Estimates from a network trained on simulations (not simulated directly).

[ML-DFT-r2SCAN] Ag2At5 in Ibam: single-crystal elastic constant C12 = 19 GPa
[ML-DFT-r2SCAN] tetragonal GaNbCo2 in I4/mmm: single-crystal elastic constant C12 = 181 GPa
[ML-r2SCAN+rVV10] K3PuPaTaTe6 in P42mc: single-crystal elastic constant C12 = 21 GPa
[ML-DFT-r2SCAN] tetragonal Sn2Cu2Sm in P4/nmm: single-crystal elastic constant C12 = 58 GPa
[ML-DFT-r2SCAN] orthorhombic SiOI2 in Pna21: single-crystal elastic constant C12 = 3 GPa
[ML-r2SCAN+U and HSE06] hexagonal W3Ca2O8 in P63mc: single-crystal elastic constant C12 = 126 GPa
[ML-r2SCAN+rVV10] orthorhombic CaBaTeP2 in Cmc21: single-crystal elastic constant C12 = 24 GPa
[ML-r2SCAN+rVV10] rhombohedral BiAsSe3 in R3m: single-crystal elastic constant C12 = 27 GPa
[ML-r2SCAN+U] monoclinic Mo5InO13 in P21: single-crystal elastic constant C12 = 60 GPa
[ML-r2SCAN+rVV10] rhombohedral YSbSe3 in R3m: single-crystal elastic constant C12 = 27 GPa
[ML-r2SCAN+rVV10] monoclinic Ru5Y6S in C2/m: single-crystal elastic constant C12 = 76 GPa
[ML-DFT-r2SCAN] tetragonal copper cadmium germanium selenide in I-42m: single-crystal elastic constant C12 = 56 GPa
[ML-DFT-r2SCAN] GaZrF7 in P21/c: single-crystal elastic constant C12 = 38 GPa
[ML-DFT-r2SCAN] Zn5GaSn3 in P63/mcm: single-crystal elastic constant C12 = 56 GPa
[ML-DFT-r2SCAN] La4Zr4Al4Ir7Pt in P21/m: single-crystal elastic constant C12 = 106 GPa
[ML-r2SCAN+rVV10 and r2SCAN] orthorhombic MgSr2SbN in Cmc21: single-crystal elastic constant C12 = 31 GPa
[ML-DFT-r2SCAN] orthorhombic SnIn3Au12 in Pmm2: single-crystal elastic constant C12 = 110 GPa
[ML-DFT-r2SCAN] orthorhombic IrCo2Ru in Cmcm: single-crystal elastic constant C12 = 174 GPa
[ML-r2SCAN+U] triclinic SnFeLuCaO6 in P1: single-crystal elastic constant C12 = 133 GPa
[ML-DFT-r2SCAN] orthorhombic ZnNi2Co2 in C222: single-crystal elastic constant C12 = 129 GPa
[ML-DFT-r2SCAN] Sc2TiGaNi10 in P4/mmm: single-crystal elastic constant C12 = 139 GPa
[ML-DFT-r2SCAN] orthorhombic Ti8Si33C38 in Cmmm: single-crystal elastic constant C12 = 92 GPa
[ML-r2SCAN+rVV10] triclinic C20H28FeN10O8 in P-1: single-crystal elastic constant C12 = 14 GPa
[ML-r2SCAN+rVV10] monoclinic In3AsPoSe2 in Cm: single-crystal elastic constant C12 = 17 GPa
[ML-DFT-r2SCAN] Pd2AuBi in Fm-3m: single-crystal elastic constant C12 = 130 GPa
[ML-DFT-r2SCAN] monoclinic Na3Nd2B3O9 in P21/c: single-crystal elastic constant C12 = 55 GPa
[ML-r2SCAN+rVV10] Mg3In3ZrSe8 in R-3m: single-crystal elastic constant C12 = 35 GPa
[ML-DFT-r2SCAN] hexagonal Ta6SiAl2 in P-62m: single-crystal elastic constant C12 = 141 GPa
[ML-DFT-r2SCAN] rhombohedral SnAu2Ti2 in R-3m: single-crystal elastic constant C12 = 110 GPa
[ML-DFT-r2SCAN] tetragonal ordered PdSi0.75Sn0.25 in I4/mmm: single-crystal elastic constant C12 = 124 GPa
[ML-DFT-r2SCAN] monoclinic InCd2Si in P21/m: single-crystal elastic constant C12 = 38 GPa
[ML-DFT-r2SCAN] trigonal Sc4TaGe3Pd4 in P3: single-crystal elastic constant C12 = 102 GPa